{"formula": "Cd27TeS26", "sg": "F-43m", "case": "(110) surface", "xc": "ML-r2SCAN meta-GGA", "ionization energy [eV]": 6.12}
{"formula": "sillenite Bi₁₂O₁₆(PO₄)", "xc": "ML-r2SCAN meta-GGA", "estimated band gap [eV]": 0.00}